# Surrogate-model predictions for real and hypothetical materials (not calculations)

We ran ML-r2SCAN+rVV10 with HSE06 band edges on erbium on the antimony site in BiCu2SbS4 (Pm, No. 6) (remark: further charges may be stable; 4f levels left out) and found that its trap level Et − Ev (0/-) is 1.3 eV. We ran ML-r2SCAN with HSE06 band edges on nitrogen on the selenium site in Cu3PSe3S (Cm, No. 8) (remark: further charges may be stable) and found that its trap level Et − Ev (0/-) is 0.0 eV. We ran ML-hybrid DFT (HSE06) on Sr vacancy in Sr2TeSe (R3m) (remark: further charges may be stable) and found that its trap level Et − Ev (0/-) is 0.5 eV. We ran ML-r2SCAN with HSE06 band edges on nitrogen on the oxygen site in La2Cu2O2TeS (P4mm, No. 99) (remark: further charges may be stable) and found that its trap level Et − Ev (0/-) is 0.0 eV. We ran ML-hybrid DFT (HSE06) on aluminum on the selenium site in FeSe2 (Pnnm, No. 58) (remark: further charges may be stable) and found that its trap level Et − Ev (0/-) is 0.8 eV. We ran ML-r2SCAN with HSE06 band edges on Li on Zn's site in CuZn2InS4 (I-42m) (remark: further charges may be stable) and found that its trap level Et − Ev (0/-) is 0.2 eV. When the fluorine self-interstitial in AuF3 (P6122, No. 178) is calculated with ML-hybrid DFT (HSE06) (remark: further charges may be stable), the trap level Et − Ev (0/-) is 1.9 eV. We ran ML-r2SCAN with HSE06 band edges on aluminum on the germanium site in ordered Ge0.75Si0.25O2 (P3221, No. 154) (remark: further charges may be stable) and found that its trap level Et − Ev (0/-) is 2.2 eV. When Li on Mg's site in Sr2MgTeO6 (C2/m) is calculated with ML-r2SCAN with HSE06 band edges (remark: further charges may be stable), the trap level Et − Ev (0/-) is 0.9 eV. We ran ML-DD-RSH-CAM on a nitrogen vacancy in H20C18N4Cl2O11 (Pm, No. 6) (remark: further charges may be stable) and found that its trap level Et − Ev (0/-) is 3.6 eV. When manganese on the arsenic site in PAs3Te6 (P21/m, No. 11) is calculated with ML-r2SCAN+rVV10 with HSE06 band edges (remark: further charges may be stable), the trap level Et − Ev (0/-) is 0.1 eV. When a tungsten vacancy in Sr5W2N7 (P-1, No. 2) is calculated with ML-hybrid DFT (HSE06) (remark: further charges may be stable), the trap level Et − Ev (0/-) is 1.6 eV. We ran ML-r2SCAN with HSE06 band edges on a sulfur vacancy in KPt2S3 (P-3m1, No. 164) (remark: further charges may be stable) and found that its trap level Et − Ev (0/-) is 1.9 eV. When antimony on the selenium site in CoCu2SiGeSe5 (I-42m, No. 121) is calculated with ML-r2SCAN with HSE06 band edges (remark: further charges may be stable), the trap level Et − Ev (0/-) is 0.5 eV. We ran ML-r2SCAN+rVV10 with HSE06 band edges on lithium on the zinc site in Be3ZnTe4 (P-43m, No. 215) (remark: further charges may be stable) and found that its trap level Et − Ev (0/-) is 0.1 eV. We ran ML-hybrid DFT (HSE06) on oxygen on the antimony site in In2GaSb3 (I-4m2, No. 119) (remark: further charges may be stable) and found that its trap level Et − Ev (0/-) is 0.3 eV. When the sodium self-interstitial in NaCr3Te3 (P63/m, No. 176) is calculated with ML-r2SCAN+rVV10 with HSE06 band edges (remark: further charges may be stable), the trap level Et − Ev (0/-) is 1.3 eV. When antisite zinc on the gallium sublattice in AgZn2GaS4 (I-42m, No. 121) is calculated with ML-r2SCAN with HSE06 band edges (remark: further charges may be stable), the trap level Et − Ev (0/-) is 0.4 eV. We ran ML-r2SCAN with HSE06 band edges on interstitial F in K2SiF6 (P-3m1) (remark: further charges may be stable) and found that its trap level Et − Ev (0/-) is 3.9 eV. When aluminum on the silicon site in Mg2SnSiP4 (I-4, No. 82) is calculated with ML-r2SCAN with HSE06 band edges (remark: further charges may be stable), the trap level Et − Ev (0/-) is 0.2 eV. We ran ML-r2SCAN with HSE06 band edges on antisite selenium on the yttrium sublattice in YMnInSe3 (Cmcm, No. 63) (remark: further charges may be stable) and found that its trap level Et − Ev (0/-) is 0.5 eV. When the beryllium self-interstitial in CaBeO2 (I-42d, No. 122) is calculated with ML-r2SCAN with HSE06 band edges (remark: further charges may be stable), the trap level Et − Ev (0/-) is 5.6 eV. When fluorine on the sulfur site in MgSc2S4 (P2/m, No. 10) is calculated with ML-hybrid DFT (HSE06) (remark: further charges may be stable), the trap level Et − Ev (0/-) is 2.4 eV. We ran ML-hybrid DFT (HSE06) on Gd on Ce's site in CeSeS (R-3m) (remark: further charges may be stable; 4f levels left out) and found that its trap level Et − Ev (0/-) is 0.2 eV.